Estimates, from a fitted model

For each compound: ML-estimated static dielectric constant; ML-estimated thermal conductivity κ [W/(cm K)]; ML-estimated energy of formation [eV/atom]; ML-estimated bulk modulus [GPa]
GaCuF5 = 6.2 0.0326 -2.5 41
SrZrP2O8 = 9.9 0.0295 -3.2 67
ZrK2TeO6 = 20.5 0.064 -2.4 150
SSb0.17Sm0.83 = 19.1 0.0191 -2.1 70
Ca3Na3Ge4HO13 = 8.4 0.0219 -2.4 66
Mg0.86Ni0.14O = 9.3 0.134 -2.8 160
KLaTa2O7 = 44.8 0.0194 -3.2 90
CdNiP4O12 (P21/c) = 6.1 0.0266 -2.2 64
Rb2Ca3H8 = 10.0 0.0358 -0.49 26
BaHO3 = 10.6 0.0165 -1.7 51
Rb4Sb2O5 = 7.7 0.0116 -1.7 23
CdTbO3 = 18.4 0.0337 -2.6 140
KBr3F16 = 5.1 0.0089 -1.1 12
H2NiTiO4 = 14.2 0.0336 -1.9 110
Ba3Fe6Ge6MoO27 = 12.7 0.0256 -2.1 80
VBr5 = 6.3 0.0090 -0.72 10
Ta3GdBa3O12 = 30.4 0.0134 -3.4 120
Al3GdCa4O10 = 12.3 0.0209 -3.5 120
Ba0.67Ca0.33ZrO3 = 48.3 0.0302 -3.7 150
ZnO0.71S0.29 (P63mc) = 8.6 0.111 -1.6 120
PbSn0.2Ti0.8O3 = 195 0.0154 -2.3 80
Nd0.99Ca0.01MnO3 = 18.4 0.0320 -3.0 140
ZnCr0.46Fe1.54O4 = 14.0 0.059 -1.9 180
GaC = 15.2 0.224 0.21 130